Values estimated by a neural network for materials that may not exist (not simulated directly)

BaZnSnS4 (space group Fdd2), Sb on Sn's site by ML-HSE06 hybrid DFT (remark: further charges may be stable) => (+/0) charge transition level below the CBM 1.52 eV
Cs3Y2PuS6 (space group C2/m, monoclinic) by ML-r2SCAN+rVV10 => energy separation to the next valence band of the same spin 0.017 eV
bismuth stannate (Bi2Sn2O7) (space group R-3, rhombohedral) by ML-r2SCAN shifted to the HSE06 gap => real refractive index (589 nm) 2.27
CuNiVO4 (space group Cmcm, orthorhombic) by ML-r2SCAN+U => maximum magnetic moment on an individual atom 1.66 μB
Ag4GeSn2 (space group C2/m) by ML-r2SCAN meta-GGA => ρ0λ along the best axis 12.6 ×10⁻¹⁶ Ω m²
Ba6La3Ge2Pt12S4 (space group P-4, tetragonal) by ML-r2SCAN meta-GGA => second-order elastic constant C33 129 GPa
Ti21Tl4Ge3Te8 (space group Fd-3m, cubic) by ML-r2SCAN meta-GGA => absorptive part of the interband relative permittivity at 1.5 eV 23.9
HfZr5Ga3 (space group P63/mcm) by ML-r2SCAN meta-GGA => minimum plasma energy ħω_p 2.55 eV